Surrogate-model predictions

Q: What does ML-estimated r2SCAN+rVV10 give for a film of cubic YIr2(110) on tetragonal CoPt(101)?
A: The ideal work of separation (W_sep) is 3.6 J/m².